Approximate values from a learned model for known or invented materials

ML-DFT (r2SCAN) gives Ce7Fe5Co14Sb18 in R-3m a width of the hyperbolic frequency range of 0.00 eV.